Output of a DFT surrogate for known or invented materials:

| Compound | Theory | Remark | Total dielectric constant (electronic + ionic) |
|---|---|---|---|
| amorphous Zn60S40 oxide | ML-DFT-r2SCAN | a learned potential made the glass | 9 |
| Na93H7 glass (at.%, mass density 2.041 g cm⁻³) | ML-DFT-r2SCAN | a learned potential made the glass | 12 |
| Sn86O14 glass (at.%, mass density 2.329 g cm⁻³) | ML-DFT-r2SCAN | a learned potential made the glass | 23 |
| (SiO2)0.675(La2O3)0.205(ZnO)0.12 glass | ML-DFT-r2SCAN | a learned potential made the glass | 11 |